Note: every value here is a machine-learned estimate of the named method's result; none was calculated or measured. Some random noise has been added.

For the segregation energy per dopant atom of the TiPt3 (relaxed from COD 1539263)/Ge(001) interface with a single Zn atom replacing Ge (remark: an idealized interface), surrogate r2SCAN yields -1.06 eV.
The best-site segregation energy for the As_Si substitutional defect where Cr3Si (A15) meets Si(001) (remark: an idealized interface), according to surrogate r2SCAN, is about -0.49 eV.
Entry for one As atom in place of a host Si atom located at the Si(001)/ScRh3 boundary (remark: an idealized interface): surrogate r2SCAN solute segregation energy (energy with the dopant at its preferred interface site less that with it in the semiconductor) = about -0.5 eV.
Based on surrogate r2SCAN, the bulk-to-interface segregation energy for a single S interstitial at the interface of TaNi2 on SiGe(001) (remark: an idealized interface) is estimated at -2.03 eV.
For the interface segregation energy for a single C interstitial at the boundary between Ge(111) and a film of Ca5Si3 (relaxed from COD 1525743) (remark: an idealized interface), the surrogate r2SCAN value is -1.34 eV.
For reference, the surrogate r2SCAN segregation energy for the N-on-Si substitution at the interface between NiGa (CsCl type) and SiGe(110) (remark: an idealized interface) is about -1.5 eV.
